ML estimates for materials that may not exist.

Ga3Zn2Sn2 (C2/m) by ML-DFT (r2SCAN) → plasma energy 7.58 eV
orthorhombic Na1 O32 Ta12 V3 (No. 16) by ML-hybrid DFT (HSE06) → formation enthalpy -2.81 eV/atom
cubic As1 Te1(100) (No. 225) by ML-r2SCAN+rVV10 → work function 4.49 eV
amorphous SiO₂/HfO₂ stack with an oxide layer whose cations are 75% molybdenum and 25% beryllium by ML-DFT (r2SCAN) (remark: a learned potential made the glass; this method failed a lab check; the HfO2 is largely crystalline) → threshold voltage shift -0.121 V
amorphous SiO₂/HfO₂ stack with an oxide layer whose cations are 75% tin and 25% beryllium by ML-DFT (r2SCAN) (remark: a learned potential made the glass; this method failed a lab check; the HfO2 is largely crystalline) → threshold voltage shift 0.003 V
cubic manganese metal (No. 217), magnesium dissolved at low concentration by ML-DFT (r2SCAN) → solution energy relative to the elemental solute 0.16 eV
ZnTe₀.₈₁₂₅S₀.₁₈₇₅/In₀.₉₃₇₅Al₀.₀₆₂₅As₀.₂₅P₀.₇₅ heterojunction on a (001) InAs substrate by ML-HSE06+SOC (remark: this method failed a lab check) → Ev(ZnS₀.₁₈₇₅Te₀.₈₁₂₅) - Ev(In₀.₉₃₇₅Al₀.₀₆₂₅As₀.₂₅P₀.₇₅) 0.09 eV
tetragonal Ho1 In6 Pt25 Ti2 (No. 83) by ML-PBEsol+SOC → ρ(300 K) 39.1 μΩ·cm